Estimates, from a fitted model

# ML-estimated Young's modulus E [GPa]; ML-estimated melting point [K]; ML-estimated bulk modulus [GPa]
RuP2.8Ge1.2 | 225 1344 149
MoPd | 284 1945 237
Mn2PtSi2 | 194 1512 156
TiMnCu2 | 145 1327 123
beryllium silver zirconium selenide (BeAg2ZrSe4) | 44.9 1204 52
Hf3SiC | 265 2750 169
B2Co | 343 1745 255
rubidium arsenide (RbAs3) | 19.1 757 13.1
B0.68Ho2.32SbO7 | 190 1997 167
Nb-Co compound Nb1.84Co1.16 | 219 1747 214
Rb0.97K0.03O1.87 | 19.8 716 21.4
Zr-Nb compound ZrNb6 | 81 2333 154
hafnium tantalum boride (Hf0.79Ta0.21B) | 417 3158 226
Ti2Se1.08Te1.92 [P21/m] | 72 1447 46.9
Ca6GeC5 | 77 1530 58
SiS1.7Se0.3 | 21.6 990 15.4
titanium zirconium nitride (Ti0.4Zr0.6N0.98) | 410 3089 249
Zr-Mn compound ZrMn | 129 1636 112
Fe5Si0.82Ge0.18B2 | 265 1703 195
Y3Ta2H3N2 | 222 1914 146
HfNbTaTiReN5 | 438 2479 302
yttrium scandium iron nitride (Y1.98Sc0.02Fe17N3.1) | 187 1557 148
cobalt mercury iodide (CoHg3I5) | 19.9 574 16.5
lithium indium germanide (LiInGe) | 79 861 52